Formula & Space group & Theory & Largest atomic moment [μB] \\
\hline
Ag$_{13}$Tl$_3$MnSe$_{11}$ & No. 164 & ML-r2SCAN & 4.3 \\